Estimates for ideal, clean interfaces

compound, functional, remark, interfacial work of separation [J/m2]
Pnma NiSi(011) deposited on I4/mmm Mn2Au(001), ML-r2SCAN+rVV10, -, 3.31
I4/mmm Pt2Si(101) deposited on R-3m RbLuSe2(11-20), ML-r2SCAN+rVV10, this method failed a lab check: work of separation, 1.12
P42/mnm V8N(100) on Fm-3m HfN(100), ML-r2SCAN+rVV10, -, 3.66
P6/mmm ScB2(0001) deposited on Pnma YScO3(100), ML-r2SCAN+rVV10, this method failed a lab check: work of separation, 2.23
P42/mnm V8N(100) deposited on Pnma LaYO3(001), ML-r2SCAN+rVV10, this method failed a lab check: work of separation, 2.47
P63/mcm Zr5Al3C(10-10) deposited on P6/mmm YbSi2(10-11), ML-r2SCAN+rVV10, -, 2.08
Pm-3m ScPt3(111) deposited on Pnnm OsP2(010), ML-r2SCAN+rVV10, this method failed a lab check: work of separation, 3.6
Pmmn RuB2(100) deposited on Immm RbO(001), ML-r2SCAN+rVV10, this method failed a lab check: work of separation, 0.45
Pm-3m RbAu(110) deposited on Fm-3m BaO(100), ML-r2SCAN+rVV10, -, 0.45
I4/m Hf5Te4(110) deposited on R3m InSe(0001), ML-r2SCAN+rVV10, this method failed a lab check: work of separation, 0.51
SrVO3(110)–Ce(001) interface, ML-r2SCAN+rVV10, "this method has passed no lab check, and failed one on pairs that react", 2.75
Pnma NiSi(001) on Pm-3n Nb3Ge(100), ML-r2SCAN+rVV10, -, 4.19
Mo2C(101)–AgMg(110) interface, ML-r2SCAN+rVV10, "this method has passed no lab check, and failed one on pairs that react", 2.64
P-6m2 NbN(10-12) deposited on C2/m Ni3Sn4(001), ML-r2SCAN+rVV10, -, 3.41
P6/mmm TiB2(10-12) on Fm-3m CaO(100), ML-r2SCAN+rVV10, this method failed a lab check: work of separation, 1.3
I4/mmm Y2BiO2(101) deposited on Pnma IrGe(011), ML-r2SCAN+rVV10, -, 1.51